Predictions of a model fitted to DFT for materials that may not exist (not first-principles results).

formula  space group  theory  static dielectric constant
GeNiO7Si2  P1, triclinic  ML-r2SCAN+U and HSE06  7.3
Cu2O5Sc2  Pna2_1, orthorhombic  ML-r2SCAN and HSE06  14.3
Li2BiSbS4  P2/m  ML-r2SCAN and r2SCAN+rVV10  134
B2GeNiO6  P-1, triclinic  ML-r2SCAN+U and HSE06  8.2
BeP4Zn  P4_3, tetragonal  ML-HSEsol  8.9
SrCaHg2O4  R-3m  ML-HSE06 hybrid DFT  7.6
GeO6WZn  P312, trigonal  ML-r2SCAN meta-GGA  29.0
Ge19Sb4I4  P-43n  ML-r2SCAN0  17.6
CoGeIn2O6  R3, rhombohedral  ML-r2SCAN+U and HSE06  12.1
CaSc2ZnB2O8  P21/m  ML-r2SCAN meta-GGA  14.9
Al2CaMnO6  P2_12_12_1, orthorhombic  ML-r2SCAN and HSE06  12.3
YMoN3  C2/c  ML-HSE06 hybrid DFT  15.9
BiCoF5  Pmma, orthorhombic  ML-r2SCAN+U+rVV10 and HSE06  14.5
Br3I3OTe  P2_1/c, monoclinic  ML-r2SCAN and r2SCAN+rVV10  14.8
C16H16BrNO2  P-1  ML-r2SCAN and PBEsol+U  4.06
O5Sc2SrZn  C2, monoclinic  ML-r2SCANh  20.5